Rough figures, taken from calculations and perturbed at random.

Method: approximate HSE06; property: highest TS energy among impurity hops; structure: diffusion of Ga-site Fe via Ga vacancies in GaN (gallium nitride) (P63mc, no. 186, wurtzite, triply negative, unpaired electrons: 5); value: 1.49 eV.
Within the approximate HSE06 approximation, the highest TS energy among impurity hops for diffusion of Zr-site Al via Zr vacancies in ZrO2 (zirconia) (P21/c, no. 14, monoclinic, net charge -5) (remark: The guest and the vacancy have formal charges of one sign, so they may repel, and be kept together only by the definition) takes the value about 1.57 eV.
Method: approximate HSE06; property: highest TS energy among impurity hops; structure: diffusion of La-site Mg via La vacancies in La2O3 (lanthanum oxide) (P-3m1, no. 164, hexagonal, net charge -4) (remark: The guest and the vacancy have formal charges of one sign, so they may repel, and be kept together only by the definition); value: about 1.27 eV.
Evaluating the highest TS energy among impurity hops for Cu migration by the vacancy mechanism in Ti (P63/mmc, hcp, on Ti's site, paired with a vacancy of Ti) with approximate r2SCAN gives 1.04 eV.
For Mo migration by the vacancy mechanism in Rh (Fm-3m, fcc, on Rh's site, paired with a vacancy of Rh), approximate r2SCAN gives the highest TS energy among impurity hops as about 2.65 eV.
The highest TS energy among impurity hops obtained with approximate HSE06 for diffusion of C-site In via C vacancies in C (carbon) (Fd-3m, no. 227, diamond-cubic, doubly negative, unpaired electrons: 1) (remark: r2SCAN's barrier changed by -0.86 eV from the smaller supercell to the larger, so it may not be converged in the cell's size) is 10.09 eV.
For diffusion of O-site S via O vacancies in MgO (magnesium oxide) (Fm-3m, no. 225, rock-salt, doubly positive), we find the approximate r2SCAN highest TS energy among impurity hops to be 1.95 eV.
Going by approximate r2SCAN, the highest TS energy among impurity hops for diffusion of Ni-site Zn via Ni vacancies in Ni (nickel) (Fm-3m, no. 225, fcc) should be about 1.25 eV.
Q: What is the approximate HSE06 highest TS energy among impurity hops for diffusion of O-site Cl via O vacancies in ZrSiO4 (zirconium silicate) (I41/amd, no. 141, zircon-type, triply positive)? A: 3.95 eV.
System: diffusion of Ta-site Re via Ta vacancies in TaC (tantalum carbide) (Fm-3m, no. 225, rock-salt) (remark: The lowest form has the vacancy as far from the guest as the definition allows, so they may repel, and be kept together only by the definition); functional: approximate r2SCAN; highest TS energy among impurity hops: about 3.84 eV.
The approximate HSE06 data give the highest TS energy among impurity hops for diffusion of Zn-site Al via Zn vacancies in ZnS (zinc sulfide) (F-43m, no. 216, zinc-blende, singly negative) as about 1.67 eV.
For diffusion of Si-site Sb via Si vacancies in SiC (silicon carbide) (F-43m, no. 216, 3C, singly positive, unpaired electrons: 2), the highest TS energy among impurity hops expected from approximate r2SCAN is about 4.52 eV.
With exchange and correlation described by approximate r2SCAN, the highest TS energy among impurity hops for diffusion of Ag-site Re via Ag vacancies in Ag (silver) (Fm-3m, no. 225, fcc) (remark: The lowest form has the vacancy as far from the guest as the definition allows, so they may repel, and be kept together only by the definition) is 1.16 eV.
For the highest TS energy among impurity hops for diffusion of Ti-site Ta via Ti vacancies in TiO2 (titanium dioxide) (P42/mnm, no. 136, rutile, triply negative), the approximate HSE06 value is about 1.80 eV.
For reference, the approximate HSE06 highest TS energy among impurity hops for N migration by the vacancy mechanism in C (Fd-3m, diamond-cubic, on C's site, paired with a vacancy of C, charge -1, unpaired electrons: 2) (remark: If the spin changes on the way, to 0 unpaired electrons, the barrier in r2SCAN could be as low as 5.76 eV; If the spin changes on the way, to 0 unpaired electrons, the barrier in HSE06 could be as low as 6.05 eV, or lower if opposite spins part) is 5.18 eV.
